According to ML-r²SCAN+U, FeAlCo2O6 in R3 has an energetic preference for ferromagnetism over the lowest-lying alternative ordering of -7 meV per magnetic atom. At the ML-r²SCAN+U level, Ce3UO8 in R-3m shows a ρλ product along the best axis of 79 ×10⁻¹⁶ Ω m². According to ML-r2SCAN, Sc2V4In3C3 in C2/c has a resistivity–mean free path product (ρλ) of 29.1 ×10⁻¹⁶ Ω m². According to ML-r2SCAN, U4NbGeB2 in I4/mcm has a hyperbolic window width of 0.000 eV. According to ML-r²SCAN shifted to the HSE06 gap, K3LiCu2H6 in P-3m1 has a zero-frequency electronic birefringence Δn(0) of 0.093. At the ML-r2SCAN level, La2Co3Ge5 in Ibam shows an elastic stiffness constant C12 of 76 GPa. At the ML-r2SCAN level, CaAgPO4 in Cmcm shows an intensity of the strongest IR band of 1128 km/mol. At the ML-r²SCAN+U shifted to the HSE06 gap level, Rb10Tl5O16 in C2/m shows an energy at which direct absorption first reaches 10 per micrometre of 2.59 eV. According to ML-r²SCAN+U, NiTiMoO6 in Imm2 has a widest gap in the phonon density of states of 15 cm^-1. According to ML-r2SCAN, Sr16Sc6Sn3H18O36 in Cm has an electron–LO-phonon coupling constant αe of 4.5. According to ML-r²SCAN and HSE06, ScPtP in F-43m has a largest energy harvesting figure of merit e31,f²/ε of 0.57 GPa. According to ML-r2SCAN, Fr4RbBr5 in I4/m has a r2SCAN band gap without spin-orbit coupling of 4.51 eV.